Estimated by a model fitted to DFT

crystal; theory; remark; result
Li(110)/CuAl2-structured Ta2B(101) interface; surrogate r2SCAN+rVV10; this method has passed no lab check, and failed one on pairs that react; interface separation energy 2.31 J m-2
P21/m ZrS3(001) on Pnnm In4Te3(010); surrogate r2SCAN+rVV10; -; work of separation per unit area 0.21 J m-2
orthorhombic NiSi(011)/B2 TiRe(100) interface; surrogate r2SCAN+rVV10; -; work of separation per unit area 5.13 J m-2
cubic Ba3SnO(110)/hexagonal MnAs(10-10) interface; surrogate r2SCAN+rVV10; -; work of separation per unit area 0.98 J m-2
cubic SrHg(111)/hexagonal C(0001) interface; surrogate r2SCAN+rVV10; -; work of separation per unit area 0.63 J m-2
fcc Pt(111)/rhombohedral Al4C3(0001) interface; surrogate r2SCAN+rVV10; this method failed a lab check: work of separation; work of separation per unit area 2.37 J m-2
hexagonal Co(0001)/tetragonal YSi2(001) interface; surrogate r2SCAN+rVV10; -; work of separation per unit area 3.29 J m-2
c-BN(110)/rock-salt TbN(100) interface; surrogate r2SCAN+rVV10; -; work of separation per unit area 1.15 J m-2
antifluorite Ir2P(110)/fcc Cu(111) interface; surrogate r2SCAN+rVV10; -; work of separation per unit area 3.23 J m-2
cubic AlAs(100)/SiO2(001) [P4_12_12] interface; surrogate r2SCAN+rVV10; -; work of separation per unit area 1.89 J m-2
orthorhombic Sc2S3(001)/tetragonal InGaAs2(100) [zincblende (110)] interface; surrogate r2SCAN+rVV10; -; work of separation per unit area 0.53 J m-2
I-42m V3S(110) on Cmcm TlI(010); surrogate r2SCAN+rVV10; this method failed a lab check: work of separation; work of separation per unit area 0.75 J m-2
tetragonal V3B2(100)/cubic LuMg(100) interface; surrogate r2SCAN+rVV10; -; work of separation per unit area 3.67 J m-2
tetragonal PdHg(101)/tetragonal CuAl2(211) interface; surrogate r2SCAN+rVV10; -; work of separation per unit area 2.53 J m-2
trigonal GaPO4(10-12)/rock-salt NaH(100) interface; surrogate r2SCAN+rVV10; -; work of separation per unit area 1.17 J m-2
La(001) on Mo2N(001) (anti-anatase structure); surrogate r2SCAN+rVV10; this method has passed no lab check, and failed one on pairs that react; interface separation energy 2.53 J m-2